# ML estimates for real and hypothetical materials (not calculations)

We ran ML-r²SCAN+rVV10 with HSE06 band edges on the SrF$_2$(110) [Fm$\bar{3}$m]/Si$_3$N$_4$(11$\bar{2}$0) [P6$_3$/m] heterojunction and found that its valence-band offset (SrF$_2$ minus Si$_3$N$_4$) is -3.7 eV.

When bilayer 1T-Nb2CS2 is calculated with ML-r²SCAN+rVV10 (remark: this method failed a lab check), the work of separation W$_{sep}$ is 0.39 J/m².

When a Vac$_\text{Mg}^{×}$ center in Sc$_2$MgO$_4$ (space group Fd$\bar{3}$m) (Mg-rich regime) is calculated with ML-DFT (r2SCAN), the E$_{form}$ is 9.5 eV.

When migration of the ruthenium vacancy in WRu$_3$Zn$_4$Mg$_{10}$ (space group P$\bar{4}$3m) (path: the easiest) is calculated with ML-r²SCAN on a learned potential's paths, the diffusion barrier is 2.2 eV.

We ran ML-r²SCAN+rVV10 with HSE06 band edges on a Nb(110) [Im$\bar{3}$m] contact on ZnSiN$_2$(010) [Pna2$_1$] (remark: this method failed a lab check) and found that its barrier height Φ$_{Bn}$ is 2.0 eV.

We ran ML-DFT (r2SCAN) on the V$_3$Ge/Si(001) contact, with segregated Li and found that its interface energy is 0.7 J/m².

We ran ML-DFT (r2SCAN) on GaGeP$_2$Pt$_{10}$ (space group P4/mmm) and found that its predicted E$_g$ is 0.0 eV.

When ScRb$_8$I$_2$O$_3$ (space group P$\bar{6}$2m) is calculated with ML-DFT (r2SCAN), the free-carrier plasma frequency is 1.5 eV.